Rough figures, taken from calculations and perturbed at random

approximate HSE06 predicts that a Si_Al substitution beside substitutional N on the O sublattice in rhombohedral perovskite LaAlO3 has a ε(+4/+1) above the valence band maximum of 1.36 eV.

approximate HSE06 hybrid DFT predicts that a Be-on-Si substitution neighboring a vanadium-on-Si substitution in 4H-SiC has a binding energy of the complex for Fermi energy at the valence band edge (energy released on pairing) of 0.36 eV.

approximate HSE06 gives a nearest-neighbor pair of a H_i interstitial and substitutional Na on the Zn sublattice in wurtzite ZnO (P63mc) (remark: a level of Na_Zn may be missing) a binding energy for all-neutral constituents of 3.69 eV.

approximate HSE06 gives the 1NN complex of a single Li atom replacing Al with Y on the Al sublattice in wurtzite AlN (remark: the host may rearrange around Li_Al–Y_Al(+2); the host may rearrange around Li_Al–Y_Al(+1)) a transition level above valence band (+2/+1) of 0.01 eV.

approximate HSE06 predicts that the W monovacancy directly beside a vacancy left by a missing W atom in bulk 2H-WS2 (remark: the host may rearrange around v_W–v_W(-1)) has a 0/-1 level relative to the VBM of 0.24 eV.

approximate HSE06 predicts that F in place of one O atom next to a vacancy on the O site in HfO2 (Pca21) has a thermodynamic +3/+2 level above the valence band of 3.68 eV.

approximate HSE06 gives Al on the In site paired with a C atom occupying an O site in bixbyite In2O3 (remark: the host may rearrange around C_O(+4)) a binding energy (positive if they attract) (Al_In(0) + C_O(+4) → Al_In–C_O(+4)) of 0.69 eV.

approximate HSE06 gives a single Mn atom replacing Ga as a nearest neighbour of interstitial F in wurtzite GaN (P63mc) (remark: Mn_Ga–F_i can rearrange into a lower defect; F_i can rearrange into a lower defect) a complex binding energy with E_F at mid-gap of 0.95 eV.

approximate HSE06 gives magnesium in place of one aluminum atom next to a vacant aluminum site in α-Al2O3 (R-3c) (remark: Mg_Al–v_Al(+1) can rearrange into a lower defect; the host may rearrange around Mg_Al–v_Al(+1); Mg_Al–v_Al(0) can rearrange into a lower defect; Mg_Al–v_Al can rearrange into a lower defect) a depth of the +1/0 level below the CBM of 6.88 eV.

approximate HSE06 gives the Sn_Si substitutional defect and the Ge_Si substitutional defect on neighbouring sites in α-quartz SiO2 (remark: the host may rearrange around Ge_Si–Sn_Si(-2); a lower state of Ge_Si–Sn_Si(-2) may be missing) a binding energy for E_F pinned at the conduction band's bottom of 0.96 eV.

approximate HSE06 predicts that a vacancy of O next to a vacancy of O in monoclinic ZrO2 has an association energy for v_O(+2) + v_O(+2) → v_O–v_O(+4) of -0.92 eV.

approximate HSE06 predicts that Fe_La bound to a nearest-neighbour La vacancy, q = -3 in La2O3 (P-3m1) (hexagonal, unpaired electrons: 5) has a migration energy (within the (0 0 1) plane) of 2.04 eV.